Q: What does ML-DFT (r2SCAN) give for amorphous Al68Y20Sr12 oxide (remark: a learned potential made the glass)?
A: The formation energy is -3.29 eV/atom.

Q: What does ML-DFT (r2SCAN) give for amorphous Si52Al48 oxynitride with 38% N (remark: a learned potential made the glass)?
A: The formation energy is -2.22 eV/atom.

Q: What does ML-r2SCAN+D3 give for a-Si21Sb29Te31S19 (at.%) (remark: a learned potential made the glass)?
A: The formation energy is -0.11 eV/atom.

Q: What does ML-r2SCAN+D3 give for a-Si44Te42Se14 (at.%) (remark: a learned potential made the glass)?
A: The formation energy is -0.06 eV/atom.

Task: estimate the ML-DFT (r2SCAN) result for amorphous La38Al39Ge23 oxynitride with 29% N (remark: a learned potential made the glass).
Answer: formation energy -2.55 eV/atom

Task: estimate the ML-r2SCAN+D3 result for a-Ge32As23Te34Se11 (at.%) (remark: a learned potential made the glass).
Answer: formation energy 0.05 eV/atom

Task: estimate the ML-DFT (r2SCAN) result for a-Si0.72La0.2Al0.08O1.67N0.13 (remark: a learned potential made the glass).
Answer: formation energy -2.94 eV/atom

Task: estimate the ML-DFT (r2SCAN) result for a-(SiO2)0.765(La2O3)0.204(Al2O3)0.031 (remark: a learned potential made the glass).
Answer: formation energy -3.21 eV/atom